# Estimates from a network trained on simulations for real and hypothetical materials

We ran ML-r2SCAN+rVV10 on EuSnPbBr₂O₂ (#12) and found that its electron effective mass is 0.53 mₑ. When ThTlTeHF4 (F-43m) is calculated with ML-r2SCAN meta-GGA, the electron effective mass is 0.86 mₑ. We ran ML-r2SCAN+rVV10 on CdF2·H2O (C2) and found that its electron effective mass is 0.46 mₑ. When cadmium manganese gallium selenide (CdMnGa₄Se₈) (#5) is calculated with ML-r2SCAN+rVV10, the electron effective mass is 0.210 mₑ. We ran ML-r2SCAN+rVV10 on cesium silver thorium sulfide (Cs₂Ag₂ThS₄) (#12) and found that its electron effective mass is 0.75 mₑ. When rubidium gadolinium selenide (RbGdSe₂) (#166) is calculated with ML-r2SCAN+rVV10, the electron effective mass is 0.61 mₑ. When BaNaScTe₂Se (#131) is calculated with ML-r2SCAN+rVV10, the electron effective mass is 0.54 mₑ. We ran ML-r2SCAN meta-GGA on yttrium zinc fluoride (YZnF₅) (#15) and found that its electron effective mass is 0.60 mₑ. When copper magnesium oxide (Cu₂MgO₃) (#65) is calculated with ML-r2SCAN+U, the electron effective mass is 2.72 mₑ. We ran ML-r2SCAN+rVV10 on CsHfO₂F (#123) and found that its electron effective mass is 0.57 mₑ. We ran ML-r2SCAN+rVV10 on rubidium aluminum hafnium sulfide (Rb₂Al₂HfS₆) (#12) and found that its electron effective mass is 0.79 mₑ. We ran ML-r2SCAN meta-GGA on Mg₂O(CN₂) (#166) and found that its electron effective mass is 0.95 mₑ.